At the ML-DFT-r2SCAN level, Ir16CuY7O48 in P31m, #157 shows an elastic shear modulus of 52 GPa.

According to ML-r2SCAN+U, PaScSe4 in I4_1/amd, #141 has a formation energy of -1.67 eV/atom.

At the ML-r2SCAN+rVV10 level, Sr(10-11) on a tetragonal BaTiO3(110) substrate (remark: this method failed a lab check) shows a separation work of 1.84 J m-2.

At the ML-DFT-r2SCAN level, a neutral Ge vacancy (V_Ge) in AgSrGe in P-62m, #189 (in the germanium-rich limit) shows a ΔEf of 1.29 eV.

According to ML-r2SCAN+U+rVV10, CoRb3Cl5 in I4/mcm, #140 has an average electron effective mass of 35 m0.

At the ML-DFT-r2SCAN level, Pt2Mn in Pnma, #62 shows a bare plasma frequency ωpl of 3.10 eV.

At the ML-r2SCAN, quasi-harmonic to first order level, Ni3Co2 in C2/m, #12 shows a mean linear thermal expansion coefficient at 300 K from r2SCAN of 11.8 ppm/°C.

According to ML-HSE06 with spin–orbit coupling, an Al0.625Ga0.375P0.375Sb0.625/In0.25Al0.75P0.5Sb0.5 heterostructure, coherently strained to (110)-oriented AlP0.1875Sb0.8125 (remark: this method failed a lab check) has a conduction band discontinuity ΔEc (positive if higher in In0.25Al0.75P0.5Sb0.5) of 0.00 eV.

According to ML-DFT-HSE06, Nb2Mg2Sb3O6F11 in P4/nmm, #129 has a predicted energy gap of 3.34 eV.

According to ML-DFT-r2SCAN, Ag2Au8Al in C2/m has a formation energy of -0.11 eV/atom.

According to ML-DD-RSH-CAM, substitutional Li on the Cd site (Li_Cd) in ordered Mg0.5Cd0.5Te in Pmn2_1, #31 (remark: further charges may be stable) has a (0/-1) defect level above the top of the valence band of 0.25 eV.

According to ML-r2SCAN+D3, a-Te-As-Ge-Ga-Se (30 at.% As, 15 at.% Ge, 8 at.% Ga and 7 at.% Se, balance Te) (remark: a learned potential made the glass) has a formation energy E_f of 0.00 eV/atom.

At the ML-DFT-r2SCAN level, P in Co at 700 K shows an intergranular segregation free energy of -0.85 eV.

At the ML-r2SCAN+rVV10 level, C9H17NO6 in P2_1, #4 shows an elastic shear modulus of 8.4 GPa.

According to ML-r2SCAN+rVV10, amorphous Zr72Y28 oxide (remark: a learned potential made the glass) has a mass density (ρ) of 5.43 g/cm3.

At the ML-r2SCAN+rVV10 with HSE06 band edges level, substitutional Te on the Si site (Te_Si) in SiSbO3F in P2_1/c, #14 (remark: further charges may be stable) shows a (+1/0) defect level above the top of the valence band of 1.96 eV.

At the ML-DFT-r2SCAN level, the BeCu/Si(110) metal-semiconductor junction shows an interface energy of 1.10 J m-2.

According to ML-DFT-r2SCAN, SbAsTe3 in C2/m, #12 has an electronic part of the relative permittivity (εel) of 30.5.

According to ML-DFT-r2SCAN, WCa2N3 in P-1, #2 (remark: without LO-TO splitting) has an ω_max(Γ) of 931 cm-1.

At the ML-r2SCAN+rVV10 level, Ga6In2SiGeTe5Se7 in P-1, #2 shows a mh* of 1.05 m0.

At the ML-r2SCAN+rVV10 level, a-Si23.5La10.1Zn6.9O39.8N19.6 (remark: a learned potential made the glass) shows a Young's modulus of 102 GPa.

At the ML-r2SCAN+rVV10 level, CdBr2(0001) on a Cu2MgSiS4(010) substrate (remark: this method failed a lab check) shows a separation work of 0.22 J m-2.

According to ML-DFT-r2SCAN, an amorphous SiO2/HfO2 gate stack with 10.9×10¹⁴ cations/cm² in its InO_x dipole layer (remark: a learned potential made the glass; this method failed a lab check; the HfO2 is largely crystalline) has a ΔVth of -0.168 V.

According to ML-DFT-r2SCAN, a-Se-S-Te-Ge (22 at.% S, 17 at.% Te and 15 at.% Ge, balance Se) (remark: a learned potential made the glass) has a static k value of 9.9.